Neural-network predictions for materials that may not exist.

P4/mmm FeNi(101) on F-43m InAs(110), fit 2 by ML-r²SCAN+rVV10 with HSE06 band edges (remark: this method failed a lab check) → ΦBn -0.54 eV
hexagonal WC (10-10) on cubic Lu2O3 (100) by ML-r²SCAN+rVV10 with HSE06 band edges (remark: this method failed a lab check) → ΦBn 2.60 eV
cubic YMg (100) on cubic ZnS (111)B, coincidence cell 2 by ML-r²SCAN+rVV10 with HSE06 band edges (remark: this method failed a lab check) → ΦBn 1.23 eV
hexagonal NdGa2 (0001) on trigonal La2O3 (0001) by ML-r²SCAN+rVV10 with HSE06 band edges (remark: this method failed a lab check; 4f levels left out) → ΦBn 1.01 eV
orthorhombic Co2Si (001) on cubic NaCl (100) by ML-r²SCAN+rVV10 with HSE06 band edges (remark: this method failed a lab check) → ΦBn 2.66 eV
Fd-3m ZrMo2(111) on Fm-3m PbPo(100) by ML-r²SCAN+rVV10 with HSE06 band edges (remark: this method failed a lab check) → ΦBn -0.11 eV
I4/mmm MoSi2(110) on Fddd Sc2S3(001) by ML-r²SCAN+rVV10 with HSE06 band edges (remark: this method failed a lab check) → ΦBn 0.34 eV
Fm-3m Ir2P(100) on P-4m2 Ga2AsP(100) [zincblende (110)] by ML-r²SCAN+rVV10 with HSE06 band edges (remark: this method failed a lab check) → ΦBn 0.99 eV
Cmcm NiB(110) on Pmn21 Cu2MgSiSe4(010) by ML-r²SCAN+rVV10 with HSE06 band edges (remark: this method failed a lab check) → ΦBn 1.20 eV
tetragonal Sn (110) on hexagonal CdS (0001)A by ML-r²SCAN+rVV10 with HSE06 band edges (remark: this method failed a lab check) → ΦBn 0.48 eV
cubic PdCu3 (100) on cubic MgSe (100) by ML-r²SCAN+rVV10 with HSE06 band edges (remark: this method failed a lab check) → ΦBn 0.56 eV
B2 PrMg (110) on orthorhombic Sb2Se3 (100) by ML-r²SCAN+rVV10 with HSE06 band edges (remark: this method failed a lab check; 4f levels left out) → ΦBn 0.38 eV